Approximate values from a learned model for known or invented materials (not simulated directly):

Au$_{4}$Ba$_{3}$In$_{4}$ (#71), neutral point defect $\mathrm{V_{Ba}}$, barium-rich environment | ML-r2SCAN | E$_{form}$ 2.88 eV
CSc$_{2}$ (#162), neutral point defect $\mathrm{V_{Sc}}$, scandium-rich environment | ML-r2SCAN | E$_{form}$ 3.90 eV
Ge$_{2}$KLa$_{4}$LiTe$_{3}$ (#156), neutral point defect $\mathrm{V_{Te}}$, tellurium-rich environment | ML-r2SCAN | E$_{form}$ 4.10 eV
Rh$_{2}$RuTa (#123), neutral point defect $\mathrm{V_{Ru}}$, ruthenium-rich environment | ML-r2SCAN | E$_{form}$ 2.52 eV